Estimates from a network trained on simulations for known or invented materials (not calculations):

1. (001) O5SnZr2 surface (Pmmn, orthorhombic): ML-RPBE RPBE-calculated hydrogen adsorption energy ΔE_H* 0.79 eV
2. Au3Cr2F18 (P2_1/c, monoclinic): ML-r²SCAN+rVV10 and HSE06 ε∞ 3.01
3. GeO4Zn2 (I-42d, tetragonal): ML-r²SCAN, quasi-harmonic to first order mean linear thermal expansion coefficient at 300 K from r2SCAN 2.7 ppm/°C
4. interface of In0.3125Ga0.6875As0.6875Sb0.3125 with InGaAs (In fraction 0.625), coherently strained to (001)-oriented GaSb: ML-HSE06 + spin-orbit coupling (remark: this method failed a lab check) conduction band step from In0.3125Ga0.6875As0.6875Sb0.3125 to In0.625Ga0.375As -0.18 eV
5. In0.3125Ga0.6875As/Si0.15625Ge0.84375 on Si0.59Ge0.41(001): ML-HSE06 + spin-orbit coupling (remark: this method failed a lab check) conduction band step from In0.3125Ga0.6875As to Si0.15625Ge0.84375 0.29 eV
6. P-4m2 AlGaAs2(112) [zincblende (110)] on Cc Ga2Se3(010): ML-r²SCAN+rVV10 with HSE06 band edges valence band step from Ga2Se3 to AlGaAs2 0.65 eV
7. (010) BCs7Hg2Se11Sn2 surface (P-1, triclinic), from the bulk band edges: ML-HSE06 IP 4.45 eV
8. SiSr2 (Pnma, orthorhombic), temperature: 300: ML-r2SCAN direction-averaged phonon thermal conductivity of the isotopically pure crystal at 300 K from the Boltzmann transport equation with r2SCAN 1.53 W/m·K
9. BMo3N2Tb (R-3m, rhombohedral): ML-r2SCAN intrinsic resistivity at 300 K 56 μΩ cm
10. IrPdZr (P4/nmm, tetragonal): ML-r²SCAN+D4 formation energy -0.78 eV per atom
11. PaN(100)/Ru(0001) junction: ML-r²SCAN+rVV10 (remark: this method failed a lab check) ideal work of separation 3.81 J/m^2
12. film of amorphous Y0.8B0.2O1.5 on GaN: ML-r²SCAN with hybrid band edges (remark: a learned potential made the glass; this method failed a lab check) ΔEc (Y0.8B0.2O1.5 minus GaN) 1.87 eV
13. interface of Si with SiGe (Ge fraction 0.125), coherently strained to (110)-oriented GaAs: ML-HSE06 + spin-orbit coupling (remark: this method failed a lab check) valence band step from Si0.875Ge0.125 to Si -0.06 eV
14. BiCu2VO6 (P-1): ML-r²SCAN+U compression modulus 83 GPa
15. Fe2I3In15Te15 (Pnma, orthorhombic): ML-r²SCAN+rVV10 mh 3.9 m_e
16. amorphous Nd0.9In0.1O1.5 on InSb: ML-r²SCAN with hybrid band edges (remark: a learned potential made the glass; this method failed a lab check; 4f levels left out) ΔEc (Nd0.9In0.1O1.5 minus InSb) 2.61 eV
17. GaP(001) covered by Cr3Si: ML-r2SCAN interfacial energy 1.76 J/m^2
18. Eu3InO (Pm-3m, cubic): ML-HSE06 predicted energy gap 0.00 eV
19. Ti4N (Cmmm), (201) surface: ML-r2SCAN specific surface energy 2.20 J/m^2
20. B2HgNb (Pnma, orthorhombic): ML-r2SCAN plasma energy 4.21 eV
21. CuHK2Mn2S4 (C2/m, monoclinic), S-on-H antisite defect (SH), in the growth that favours it most: ML-r²SCAN+rVV10 with HSE06 band edges (remark: further charges may be stable) formation energy with the Fermi level at midgap 1.01 eV
22. Ca2Si(100)/BaTiF6(01-12): ML-r²SCAN+rVV10 with HSE06 band edges valence band step from BaTiF6 to Ca2Si 5.98 eV
23. KCl(110)–Sb(0001) interface: ML-r²SCAN+rVV10 with HSE06 band edges electron barrier height 3.51 eV
24. K3GePo3 (C2/c): ML-r2SCAN electronic contribution to the dielectric constant from r2SCAN 6.99